ML-r2SCAN+rVV10 with HSE06 band edges gives Pmmn CrSBr(001) on P41212 TeS2(100) a conduction offset (film less substrate) of -1.30 eV. ML-r²SCAN predicts that Mg4Li2Ga5 (P321) has an interband ε2 (0.75 eV) of 82. ML-r²SCAN predicts that W2SiB2 (Cmmm) has an absorption of a small sphere in water (400 to 700 nm) of 10.4 μm²/μm³. ML-r²SCAN gives Mg5Zn4Ga (P4/mmm) a hydrostatic bulk modulus of 56 GPa. ML-r²SCAN gives Zr5Ti5In8Pd2 (I-4m2) a density of 7.44 g/cm³. ML-r²SCAN gives Na3CaIn7SnPbO16 (P-1) a vibrational free energy (200 K) of 41.8 meV/atom. ML-r²SCAN gives Y3Cu8Ni (R-3m) an elastic constant (C12) of 85 GPa. ML-r2SCAN+rVV10 gives HfVS4 (P-1) a vibrational free energy (200 K) of 24.7 meV/atom. ML-r2SCAN+U gives K3SnCo2F9 (P-3m1) a distance to the next valence band of its spin of 0.396 eV. ML-r2SCAN+rVV10 predicts that CaK2As (I41/amd) has an interband ε2 (3 eV) of 3.85. ML-r²SCAN gives CrAtI2O10 (R3) a volume of 14.3 Å³ per atom. ML-r2SCAN+U gives V2TiO6 (Pbam) a net magnetic moment of 0.211 μB per atom. ML-r2SCAN+rVV10 gives BaYCsBi2S (P3_221) an elastic constant (C11) of 49 GPa. ML-r2SCAN+rVV10 and r2SCAN predicts that Ag2MgGeSe4 (I-42m) has a largest longitudinal g of 70 mV m/N. ML-r²SCAN predicts that InTiTaO6 (P4_2nm) has an elastic constant (C66) of 202.5 GPa. ML-r2SCAN with HSE06 band edges predicts that the point defect H_i in Li3PO4 (Pmn2_1) (Δμ at the growth limit of lowest defect ΔHf) (remark: further charges may be stable) has a formation energy with Fermi level at valence band top (charge +1) of -1.85 eV. ML-r²SCAN gives BaNi5 (P6/mmm) a spin polarisation of current of 21 %. ML-HSE06 gives LiTa6O15 (Pmc2_1) a predicted band gap with spin-orbit coupling of 0.22 eV. ML-r2SCAN+SOC gives Bi4TaO8I (P4/mmm) a valence spin splitting coefficient α of 0.0000 eV Å. ML-r²SCAN gives LaMgAl2In2Cu4 (Imm2) a permittivity at 633 nm (ε2) of 25.5. ML-r²SCAN gives Sr2Pt3Ga2 (C2/m) an elastic constant (C44) of 40.0 GPa. ML-r²SCAN predicts that CaZrIrO6 (P-31c) (temp. 300 K) has a four phonon percent of heat carrying phonons scattering of 6.1. ML-r2SCAN+rVV10 gives La6SnSe2S3 (C2/m) a states at Fermi level with spin-orbit coupling of 0.440 per eV per atom. ML-r2SCAN+rVV10 gives Cs2SnNpTe4 (I4_132) a predicted least direct gap of 0.55 eV.